BaCu2O2(001) with a FeF2(001) overlayer | ML-r²SCAN+rVV10 with HSE06 band edges | valence-band edge of FeF2 above that of BaCu2O2 -0.05 eV
amorphous boron silicon yttrium oxide (Si/(B+Si+Y) = 0.29, Y/(B+Si+Y) = 0.24) | ML-r²SCAN+rVV10 (remark: a learned potential made the glass) | ρ 3.05 g cm⁻³